This document contains no calculations or measurements, only machine-learned estimates of what each named method would give. Some random noise has been added.

With estimated r2SCAN+rVV10, the relaxed work of separation for In(101) on Al-ended aluminium diboride-type AlB2(0001) with an amount of N equivalent to 0.57 ML between them (remark: this method has passed no lab check, and failed one on pairs that react) is 0.9 J/m2.
For the first-neighbour pair formed by a single Cr interstitial and interstitial Sc in ZrO2, the estimated HSE06 binding energy (neutral pair relative to its separate neutral parts, positive if bound) is 0.0 eV.
Estimated HSE06 pair binding strength (energy by which the neutral pair lies below its separate neutral constituents) for an empty Ge lattice site and a substitutional vanadium atom in adjacent positions in the Ge lattice: 1.8 eV.
Applied to interstitial F trapped at a vacancy left by a missing Ge atom in SiGe, ordered as zinc blende (the real alloy is random), estimated HSE06 gives the pair binding energy (neutral charge states, negative if unbound) as 1.9 eV.
The short answer is that the estimated HSE06 binding energy (cost of moving the two defects far apart, all species neutral) for the defect formed when a vacant O site captures the F_i defect in Hf0.5Zr0.5O2 in hafnia's polar orthorhombic form, with Hf and Zr in alternate (001) planes is about 7.45 eV.
With the estimated HSE06 functional, the stepwise interstitial binding energy for Au at an interstitial site bound to the dopant-decorated vacancy B2V in Si (remark: all defects neutral) works out to 4.9 eV.
Checked the estimated HSE06 incremental interstitial binding energy for the defect in silicon made by adding an extra Pd atom between lattice sites to the vacancy-dopant cluster Te4V (remark: all defects neutral) and got about 0.5 eV.
We consider Tl(0001) on O-ended PtCoO2(0001) (delafossite structure) with F at a dose of 7.9e14 cm^-2 between them (remark: this method has passed no lab check, and failed one on pairs that react), for which the estimated r2SCAN+rVV10 work of separation (relaxed, with the impurity staying on whichever surface gives the lower energy) is about 2.01 J/m².
The predicted pairwise binding energy for the O interstitial paired with an extra Ag atom between lattice sites at nearest-neighbour distance in zinc-blende CdTe (remark: all defects neutral), using estimated HSE06, is 1.06 eV.
For the Ag_i defect at the plane of contact between Rh and Ge(110) (remark: an idealized interface), the dopant segregation energy (best interface site relative to the semiconductor interior, negative if the interface is preferred) expected from estimated r2SCAN is -1.8 eV.
This section concerns a vacancy whose nearest neighbours include one Bi and two As in germanium, whose total neutral-cluster binding energy in estimated HSE06 is 4.6 eV.
